Task: estimate the ML-r2SCAN+D3 result for GaAsSeS glass (atomic ratio Ga:As:Se:S = 12:30:13:45) (remark: a learned potential made the glass).
Answer: predicted electronic gap not counting tail states 1.75 eV

Task: estimate the ML-r2SCAN result for MgSc2Ni4Ge2B2 (R3).
Answer: predicted bandgap 0.00 eV